Machine-learning estimates, not calculations

Compound  Theory  Remark  Work of separation [J/m²]
SrIn2O4(100) on InGaSb2(100) [zincblende (110)]  ML-predicted r²SCAN+rVV10  -  1
Fm-3m Ag(100) on C2/m Nb6C5(11-1)  ML-predicted r²SCAN+rVV10  -  2.4
CoPt(001) on RuSb2(110)  ML-predicted r²SCAN+rVV10  this method failed a lab check: work of separation  2.6
P2/c NiWO4(120) on Pbcn MgNb2O6(100)  ML-predicted r²SCAN+rVV10  -  1.6
Al(110) on CuInTe2(001)  ML-predicted r²SCAN+rVV10  this method failed a lab check: work of separation  1
Pm-3m LaPb3(100) on Fm-3m YSb(100)  ML-predicted r²SCAN+rVV10  -  1
Sr2Ru3O10(100) on cubic GaN(111)A  ML-predicted r²SCAN+rVV10  this method failed a lab check: work of separation  2
CoSi(100) on Nb3Sn(110)  ML-predicted r²SCAN+rVV10  -  4.6
TiSe2(0001) on Bi2Ru2O7(111)  ML-predicted r²SCAN+rVV10  -  0.9
PtTe(0001) on Hf2S(0001)  ML-predicted r²SCAN+rVV10  -  2.3
P6/mmm LaZn5(11-21) on P63mc Ru7B3(10-10)  ML-predicted r²SCAN+rVV10  -  3.7
VIr3(110) on HfIr3(111)  ML-predicted r²SCAN+rVV10  -  4.9
Bi(0001) on B6O(0001)  ML-predicted r²SCAN+rVV10  this method failed a lab check: work of separation  1.7
AuSn4(010) on CoPt(001)  ML-predicted r²SCAN+rVV10  -  3.1
trigonal SiO2(10-10) on NiBr2(0001)  ML-predicted r²SCAN+rVV10  -  0.2
BeO2H2(001) on ZnO2H2(101)  ML-predicted r²SCAN+rVV10  -  0.9
α-W(111) on CaCd2P2(10-11)  ML-predicted r²SCAN+rVV10  this method failed a lab check: work of separation  2.9
AlGaN2(100) [wurtzite (11-20)] on SrTiO3(110)  ML-predicted r²SCAN+rVV10  -  2.1
P63mc MgTe(10-10) on Pnma GaO2H(100)  ML-predicted r²SCAN+rVV10  -  0.4
Y4C5(010) on NbIr(101)  ML-predicted r²SCAN+rVV10  -  3.5
Th3P4(110) on hexagonal CdSe(11-20)  ML-predicted r²SCAN+rVV10  -  0.7
Zr2InN(0001) on ZrSe3(001)  ML-predicted r²SCAN+rVV10  this method failed a lab check: work of separation  2.9
Zn(0001) on WS2(0001)  ML-predicted r²SCAN+rVV10  this method failed a lab check: work of separation  0.4
NbAs(001) on Ti2InN(0001)  ML-predicted r²SCAN+rVV10  -  4.4
P4/mcc NbTe4(110) on R-3m Bi(01-12)  ML-predicted r²SCAN+rVV10  -  0.3
Cr3C(001) on CaF2(111)  ML-predicted r²SCAN+rVV10  this method failed a lab check: work of separation  0.8
SiC(110) (F-43m) on SrHCl(001)  ML-predicted r²SCAN+rVV10  -  0.4
Li(100) on RbAlF4(001)  ML-predicted r²SCAN+rVV10  this method failed a lab check: work of separation  0.2
TaB2(10-11) on MgPd(100)  ML-predicted r²SCAN+rVV10  -  3
CoPt(100) on Ni3C(01-12)  ML-predicted r²SCAN+rVV10  -  3.8
TiSi2(111) (Fddd) on Na2PtO2(001)  ML-predicted r²SCAN+rVV10  this method failed a lab check: work of separation  0.8
Hf2Ge(112) on K3Bi(0001)  ML-predicted r²SCAN+rVV10  this method failed a lab check: work of separation  1.1